Properties predicted by machine learning for known or invented materials (not calculations)

SnBiCsBr₆ in P312, No. 149 by ML-r2SCAN+rVV10 => cohesive energy (E_coh) 2.83 eV/atom
CoFe₂Ba₅N₂O₄ in Cm, No. 8 by ML-r²SCAN => cohesive energy (E_coh) 4.87 eV/atom
ordered RbSr₀.₅Ca₁.₅CeCoSe₅ in Cmcm, No. 63 by ML-r2SCAN+rVV10 => cohesive energy (E_coh) 4.57 eV/atom
Pt₆IrZn₅Hf in R3m, No. 160 by ML-r²SCAN => cohesive energy (E_coh) 4.83 eV/atom
Cs2NiBr4 in Pnma by ML-r2SCAN+rVV10 => cohesive energy (E_coh) 3.16 eV/atom
MnTi₂Sc₄Ge₆ in Pnma, No. 62 by ML-r²SCAN => cohesive energy (E_coh) 4.79 eV/atom
Sr3CaIr8 in R3m by ML-r²SCAN => cohesive energy (E_coh) 5.73 eV/atom
Ag10Ti4O13 in P-1 by ML-r²SCAN => cohesive energy (E_coh) 4.70 eV/atom
Ac₄As₃S in Cmmm, No. 65 by ML-r2SCAN+rVV10 => cohesive energy (E_coh) 5.41 eV/atom
SnRh₁₅O₂₄ in R3̄, No. 148 by ML-r²SCAN => cohesive energy (E_coh) 4.78 eV/atom
Al₆CuIr in P4/mmm, No. 123 by ML-r²SCAN => cohesive energy (E_coh) 4.46 eV/atom
Ni₂C₂Te in C2/c, No. 15 by ML-r²SCAN => cohesive energy (E_coh) 5.21 eV/atom